# Surrogate-model predictions for materials that may not exist (not simulated directly)

Formula & Symmetry & System & Functional & Remark & Midgap formation energy [eV] \\
\hline
SrAl₂C₂ & P3̄m1 & Ag at the Sr position, Δμ at the growth limit of lowest defect ΔH_f & ML-r²SCAN with HSE06 band edges & further charges may be stable & 2.37 \\